Estimates from a network trained on simulations for possibly hypothetical materials.

ML-r2SCAN+rVV10 with HSE06 band edges run on K3AlAs2 (space group P-1), Si on Al's site, in the growth that favours it most (remark: further charges may be stable) finished: formation energy with Fermi level in mid gap = 0.04 eV
an ML model of the study of a defect (r2SCAN+rVV10, against HSE06's band edges) run on ordered Mg0.5Zn0.5SnAs2 (space group I-4), lithium-for-zinc substitution (remark: further charges may be stable) finished: defect's formation energy in mid-gap, under the growth that favours it = 0.47 eV
an ML model of the study of a defect (r2SCAN, against HSE06's band edges) run on Ba2YNaHg2O6 (space group P21/m), palladium-for-mercury substitution (remark: further charges may be stable) finished: defect's formation energy in mid-gap, under the growth that favours it = 1.19 eV
an ML model of the study of a defect (r2SCAN, against HSE06's band edges, with one trapped carrier's self-interaction removed) run on ZnIn2GeN4 (space group I-42m), aluminum-for-zinc substitution (remark: further charges may be stable) finished: defect's formation energy in mid-gap, under the growth that favours it = -0.78 eV
ML-r2SCAN+rVV10 with HSE06 band edges run on InAsS3 (space group Pnma), calcium-for-indium substitution, in the growth that favours it most (remark: further charges may be stable) finished: formation energy with Fermi level in mid gap = 0.86 eV
an ML model of the study of a defect (r2SCAN+rVV10, against HSE06's band edges) run on GeAsSe (space group Pnna), interstitial H (remark: further charges may be stable) finished: defect's formation energy in mid-gap, under the growth that favours it = 1.41 eV
ML-r2SCAN+rVV10 with HSE06 band edges run on ordered BaSe0.5S0.5 (space group R-3m), lanthanum-for-barium substitution, in the growth that favours it most (remark: further charges may be stable) finished: formation energy with Fermi level in mid gap = -1.04 eV
ML-r2SCAN with HSE06 band edges run on beta-BaZrF6, interstitial hydrogen atom, in the growth that favours it most (remark: further charges may be stable) finished: formation energy with Fermi level in mid gap = 0.67 eV
ML-r2SCAN with HSE06 band edges run on Bi14Mo5O36 (space group C2), cerium-for-molybdenum substitution, in the growth that favours it most (remark: further charges may be stable) finished: formation energy with Fermi level in mid gap = 1.74 eV
ML-r2SCAN+rVV10 with HSE06 band edges run on SrHfSnS5 (space group P21/c), fluorine-for-tin substitution, in the growth that favours it most (remark: further charges may be stable) finished: formation energy with Fermi level in mid gap = 2.01 eV
ML-r2SCAN+rVV10 with HSE06 band edges run on InSbS3 (space group Pnma), boron-for-indium substitution, in the growth that favours it most (remark: further charges may be stable) finished: formation energy with Fermi level in mid gap = 0.91 eV
ML-r2SCAN with HSE06 band edges run on Mg6TiO8 (space group Fm-3m), Tl on Mg's site, in the growth that favours it most (remark: further charges may be stable) finished: formation energy with Fermi level in mid gap = 1.80 eV
ML-r2SCAN with HSE06 band edges run on Li4Ti3S8 (space group R-3m), lithium antisite on the titanium site, in the growth that favours it most (remark: further charges may be stable) finished: formation energy with Fermi level in mid gap = 1.16 eV
ML-r2SCAN with HSE06 band edges run on Ag2CdGeSe2S2 (space group P1), selenium monovacancy, in the growth that favours it most (remark: further charges may be stable) finished: formation energy with Fermi level in mid gap = 1.53 eV
ML-r2SCAN with HSE06 band edges run on Si8SbAs7 (space group F-43m), interstitial Sb, in the growth that favours it most (remark: further charges may be stable) finished: formation energy with Fermi level in mid gap = 3.56 eV
ML-r2SCAN+rVV10 with HSE06 band edges run on Sc2LiAsSe4 (space group I-4), Sc vacancy, in the growth that favours it most (remark: further charges may be stable) finished: formation energy with Fermi level in mid gap = 0.48 eV
ML-r2SCAN with HSE06 band edges run on ZnSe (space group F-43m), O on Se's site, in the growth that favours it most (remark: further charges may be stable) finished: formation energy with Fermi level in mid gap = 0.98 eV
ML-r2SCAN+rVV10 with HSE06 band edges run on In4Sb8Te9S9 (space group P63/m), N on Sb's site, in the growth that favours it most (remark: further charges may be stable) finished: formation energy with Fermi level in mid gap = 2.82 eV
ML-r2SCAN with HSE06 band edges run on CsSe4S5 (space group P-1), Se vacancy, in the growth that favours it most (remark: further charges may be stable) finished: formation energy with Fermi level in mid gap = 0.28 eV
ML-r2SCAN+rVV10 with HSE06 band edges run on PoTeSe (space group Pmn21), phosphorus-for-selenium substitution, in the growth that favours it most (remark: further charges may be stable) finished: formation energy with Fermi level in mid gap = 0.83 eV
ML-r2SCAN+rVV10 with HSE06 band edges run on SrAs (space group P-62m), Se on As's site, in the growth that favours it most (remark: further charges may be stable) finished: formation energy with Fermi level in mid gap = 0.80 eV
ML-r2SCAN with HSE06 band edges run on CaCuSF (space group P4/nmm), Ca on Cu's site, in the growth that favours it most (remark: further charges may be stable) finished: formation energy with Fermi level in mid gap = 3.61 eV
ML-r2SCAN+rVV10 with HSE06 band edges run on KTlSiSeS2 (space group C2/m), thallium antisite on the silicon site, in the growth that favours it most (remark: further charges may be stable) finished: formation energy with Fermi level in mid gap = 0.87 eV
ML-r2SCAN with HSE06 band edges run on ZnN2O4 (space group P21/c), oxygen monovacancy, in the growth that favours it most (remark: further charges may be stable) finished: formation energy with Fermi level in mid gap = 2.22 eV